amorphous Ca0.5Sc0.5O1.5Tb0.17 on monolayer MoTe2
functional: ML-r²SCAN with hybrid band edges
remark: a learned potential made the glass; this method failed a lab check; 4f levels left out
conduction band offset (insulator relative to the semiconductor): 2.9 eV

interface of PbSnO3 with LaScxIn1−xO3 (x = 0.75), (001) orientation, at the in-plane lattice constant of PbZrO3
functional: an ML model of a dielectric-dependent hybrid + SOC
remark: this method failed a lab check
conduction band offset ΔEc (positive if lower in the first layer): 2.8 eV